Estimated by a model fitted to DFT

orthorhombic SrSn(010)/cubic ZrO2(110) junction; ML-predicted r2SCAN+rVV10 (remark: this method failed a lab check: work of separation); ideal work of separation 1.34 J/m²
C49-structured ZrSi2(001)–Ag(001) interface; ML-predicted r2SCAN+rVV10 (remark: this method has passed no lab check, and failed one on pairs that react); ideal work of separation 2.08 J/m²
tetragonal MnPt(101)/tetragonal BaNb4O6(001) junction; ML-predicted r2SCAN+rVV10; ideal work of separation 1.7 J/m²
I4/mcm Mo2B(001) on P42/mnm CoGa3(001); ML-predicted r2SCAN+rVV10; ideal work of separation 4 J/m²
cubic Au(111)/cubic V3Si(100) junction; ML-predicted r2SCAN+rVV10; ideal work of separation 3.15 J/m²
TaN-terminated TaN(10−11) (tungsten carbide type)–RuAl(110) interface; ML-predicted r2SCAN+rVV10 (remark: this method has passed no lab check, and failed one on pairs that react); ideal work of separation 3.82 J/m²
cubic V(110)/cubic YPd3(100) junction; ML-predicted r2SCAN+rVV10; ideal work of separation 4.45 J/m²
cubic IrAs3(110)/tetragonal AlInAs2(112) [zincblende (110)] junction; ML-predicted r2SCAN+rVV10; ideal work of separation 1.38 J/m²
cubic Th(100)/trigonal Nd2O2S(0001) junction; ML-predicted r2SCAN+rVV10 (remark: this method failed a lab check: work of separation); ideal work of separation 1.52 J/m²
tetragonal ZnAl2Se4(100)/tetragonal CaGeN2(001) junction; ML-predicted r2SCAN+rVV10; ideal work of separation 1.48 J/m²
I4/mmm Pt2Si(101) on Pnma PtSi(100); ML-predicted r2SCAN+rVV10; ideal work of separation 2.63 J/m²
P6/mmm YCo5(10-10) on Fm-3m Pb(100); ML-predicted r2SCAN+rVV10; ideal work of separation 2.37 J/m²